Estimated by a model fitted to DFT

- film of Sr(101̄1) (P6₃/mmc) on LiRhO₂(101̄4) (R3̄m): ML-predicted r²SCAN+rVV10 (remark: this method failed a lab check: work of separation) work of separation W_sep 2.3 J/m²
- film of LuS(100) (Fm3̄m) on ZnO(101̄0) (P6₃mc): ML-predicted r²SCAN+rVV10 (remark: this method failed a lab check: work of separation) work of separation W_sep 1.71 J/m²
- film of Mo(100) (Im3̄m) on HfB₁₂(111) (Fm3̄m): ML-predicted r²SCAN+rVV10 work of separation W_sep 5.98 J/m²
- I-42d CdGeAs2(110) on Immm Na2PtO2(011): ML-predicted r²SCAN+rVV10 work of separation W_sep 0.46 J/m²